A fitted model's guesses.

tetragonal Cu6 Nb1 Sc1 in P4/mmm was studied in ML-r2SCAN, where its plasmonic quality −ε1/ε2 at 633 nm equals 0.1.